Crystal, Symmetry, Case, Theory, IP [eV]
molybdenum trioxide(0001) surface, R-3, -, ML-DFT (r2SCAN), 8.76
N2Te2Se(02-21) surface, R-3m, -, ML-r2SCAN+rVV10, 4.98
PuRb5O6(100) surface, C2/m, -, ML-DFT (r2SCAN), 2.64
La2CdS4, R-3m, (0001) surface, ML-r2SCAN+D4, 6.89